- CaLaCuBrO3 [P21], at 300 K: ML-r²SCAN k_L (no isotope scattering) 2.40 W/mK
- Al1 Au2 O6 V1 [No. 15], at T = 300 K: ML-r2SCAN+U k_L (no isotope scattering) 6.5 W/mK
- Au2 Cu3 Lu2 Rb1 Se9 Zr1 [No. 160], temperature: 300: ML-r²SCAN r2SCAN-BTE orientationally averaged lattice thermal conductivity at 300 K in the isotopically pure limit 0.53 W/mK
- Ag3 Cs1 Pr2 Te5 [No. 63]: ML-r2SCAN+rVV10 r2SCAN-BTE orientationally averaged lattice thermal conductivity at 300 K in the isotopically pure limit 0.69 W/mK
- As3 B4 Sb1 [No. 215], temperature: 300: ML-r²SCAN r2SCAN-BTE orientationally averaged lattice thermal conductivity at 300 K in the isotopically pure limit 223 W/mK
- Mg1 Mn1 O6 Y2 [No. 14], at T = 300 K: ML-r2SCAN+U k_L (no isotope scattering) 7.2 W/mK
- Lu2Ti4O11 [C2/c], at 300 K: ML-r²SCAN k_L (no isotope scattering) 3.11 W/mK
- Ga3 La8 N12 Tl1 [No. 2], at T = 300 K: ML-r2SCAN+rVV10 k_L (no isotope scattering) 2.18 W/mK
- As1 Mg3 N1 [No. 167], at T = 300 K: ML-r²SCAN k_L (no isotope scattering) 7.1 W/mK
- HgZnSi2P4 [I-42m], at 300 K: ML-r²SCAN k_L (no isotope scattering) 10.3 W/mK
- B6 Ga5 In4 P15 [No. 71], temperature: 300: ML-r²SCAN r2SCAN-BTE orientationally averaged lattice thermal conductivity at 300 K in the isotopically pure limit 10.2 W/mK
- Mo2 Nb1 O12 Sb1 W2 [No. 1], at T = 300 K: ML-r2SCAN+U k_L (no isotope scattering) 5.4 W/mK
- As8 Be7 Mg5 [No. 7], temperature: 300: ML-r2SCAN+rVV10 r2SCAN-BTE orientationally averaged lattice thermal conductivity at 300 K in the isotopically pure limit 3.7 W/mK
- Al1 Ca1 N3 Si1 [No. 4], at T = 300 K: ML-r²SCAN k_L (no isotope scattering) 22.1 W/mK
- Hf1 S5 Sn1 Sr1 [No. 11], at T = 300 K: ML-r2SCAN+rVV10 k_L (no isotope scattering) 1.97 W/mK
- Al1 O5 Sn1 Y1 [No. 12], at T = 300 K: ML-r2SCAN+U k_L (no isotope scattering) 6.9 W/mK